Task: estimate the ML-r²SCAN+rVV10 with HSE06 band edges result for P63/m Si3N4(10-10) on R-3c Ga2O3(01-12).
Answer: valence band lineup (Si3N4 measured from Ga2O3) 1.9 eV

Q: What does ML-BEEF-vdW, on RPBE's structures give for a (01-12)-oriented surface of Br3Pb2S2 (R-3m)?
A: The H adsorption energy (BEEF-vdW) is -0.3 eV.

Task: estimate the ML-RPBE result for a (112)-oriented surface of ZrUBaO6 (P42/m).
Answer: CO adsorption energy using the revised PBE functional of Hammer, Hansen and Nørskov -0.2 eV

Q: What does an ML model of the study of a defect (r²SCAN, against HSE06's band edges) give for the N_i defect in Ga5Lu3O12 (Ia-3d) (remark: further charges may be stable)?
A: The energy of formation of the defect with the Fermi energy at the gap centre, in the growth limit that favours it is 6.0 eV.

Task: estimate the ML-r²SCAN+rVV10 with HSE06 band edges result for the monoclinic ScAl3N4(010) [wurtzite (11-20)]/hexagonal BaTiSi3O9(11-20) interface.
Answer: valence band lineup (ScAl3N4 measured from BaTiSi3O9) 1.9 eV

Q: What does ML-r2SCAN meta-GGA give for CaYCuTeS2 (Cmcm) (at 300 K)?
A: The isotopically pure κph is 2.3 W/m·K.

Q: What does ML-r²SCAN+rVV10 give for Ga(010)/rhombohedral oxyfluoride-type YOF(0001) (remark: this method failed a lab check)?
A: The work of separation is 0.3 J/m^2.

Task: estimate the ML-r²SCAN with hybrid band edges result for amorphous Zr0.7P0.3O1.31N0.56 on 4H-SiC (remark: a learned potential made the glass; this method failed a lab check).
Answer: conduction-edge offset (Zr0.7P0.3O1.31N0.56 relative to 4H-SiC) 0.4 eV

Q: What does ML-r²SCAN+rVV10 give for a cubic LiF(100)/trigonal HfS2(0001) junction (remark: this method failed a lab check)?
A: The work of separation is 0.2 J/m^2.

Q: What does ML-r²SCAN+rVV10 give for a (011)-oriented surface of Sr2SiS4 (Pmn21) (from the bulk band edges)?
A: The ionization potential (IP) is 5.3 eV.

Q: What does ML-r2SCAN meta-GGA give for a (22-1)-oriented surface of Ti7HfMg16O32 (C2/m)?
A: The surface energy is 1.2 J/m^2.

Task: estimate the ML-r²SCAN+rVV10 result for a cubic BaS(100)/orthorhombic Ag3PS4(010) junction (remark: this method failed a lab check).
Answer: work of separation 0.5 J/m^2

Task: estimate the ML-r²SCAN+rVV10 with HSE06 band edges result for the monoclinic HfSe3(001)/orthorhombic CsPbBr3(010) interface.
Answer: valence band lineup (HfSe3 measured from CsPbBr3) -0.3 eV

Q: What does ML-HSE06 with spin–orbit coupling give for In0.25Ga0.75As0.625Sb0.375/In0.3125Al0.375Ga0.3125As on In0.125Al0.875Sb(001) (remark: this method failed a lab check)?
A: The valence band lineup (In0.25Ga0.75As0.625Sb0.375 measured from In0.3125Al0.375Ga0.3125As) is 0.3 eV.

Q: What does ML-r2SCAN meta-GGA give for the neutral V_Ta defect in 2H-TaNaS2 (μ_Ta at the Ta-rich limit)?
A: The E_form is 3.9 eV.

Task: estimate the ML-r²SCAN+rVV10 result for melt-quenched amorphous Si0.245B0.622C0.133:H (2 at.% H, mass density 2.951 g cm⁻³) (remark: a learned potential made the glass).
Answer: energy of formation 0.3 eV per atom

Task: estimate the ML-r2SCAN meta-GGA result for InKCl2F2 (P4/mmm).
Answer: modulus of elasticity in shear 14 GPa

Q: What does ML-HSE06 with spin–orbit coupling give for a Si1−xGex (x = 0.71875)/ZnSe1−xTex (x = 0.625) heterostructure, strained to Si (001) (remark: this method failed a lab check)?
A: The valence band lineup (Si0.28125Ge0.71875 measured from ZnSe0.375Te0.625) is 0.4 eV.

Q: What does ML-r²SCAN+rVV10 with HSE06 band edges give for I41/amd YSi2(101) on P21/c Mg3P2O8(011) (remark: this method failed a lab check)?
A: The electron barrier height is 2.1 eV.

Q: What does ML-r2SCAN meta-GGA give for RhCo15BP15 (Cm)?
A: The ħω_p is 2.3 eV.

Q: What does ML-r2SCAN meta-GGA give for AuNiSb2 (P31m)?
A: The ħω_p is 5.9 eV.

Task: estimate the ML-r²SCAN+rVV10 result for CdBaS2 (Pnma).
Answer: electron effective mass m* 0.4 m_0

Task: estimate the ML-r2SCAN meta-GGA result for Ti3InN5 (Cmcm).
Answer: enthalpy of formation -1.2 eV per atom

Q: What does ML-r2SCAN meta-GGA give for Sc3As (Pnma)?
A: The modulus of elasticity in shear is 47 GPa.